ML estimates:

Compound & Space group & Functional & Result \\
\hline
CdGa2Se4 & I-4 & ML-hybrid DFT (HSE06) & electronic dielectric constant 6.3 \\
Mg2AlTaN4 & Pmn21 & ML-DFT (r2SCAN) & r2SCAN electronic dielectric constant 4.8 \\
LiRhSiO4 & Imma & ML-DFT (r2SCAN) & r2SCAN electronic dielectric constant 4.5 \\
HfTi2O6 & P42/mnm & ML-hybrid DFT (HSE06) & electronic dielectric constant 5.3 \\
Na2RhF6 & P-1 & ML-hybrid DFT (HSE06) & electronic dielectric constant 2.3 \\
NaLaAuBi & F-43m & ML-r2SCAN and r2SCAN+rVV10 & electronic dielectric constant 27 \\
ZnInGaSe4 & I-4 & ML-r2SCANh & electronic dielectric constant 6.4 \\
Bi12WS3Te2O36 & P1 & ML-DFT (r2SCAN) & electronic dielectric constant 5.0 \\
Ba4Ra4Zr7TiO24 & C2 & ML-DFT (r2SCAN) & electronic dielectric constant 4.7 \\
Hf3Al12Se6S17 & P21/m & ML-r2SCANh & electronic dielectric constant 5.4 \\
LiBaBi & P4/nmm & ML-DFT (r2SCAN) & r2SCAN electronic dielectric constant 10 \\
Pb3Ga3TaSi2O14 & Cmm2 & ML-DFT (r2SCAN) & electronic dielectric constant 4.0 \\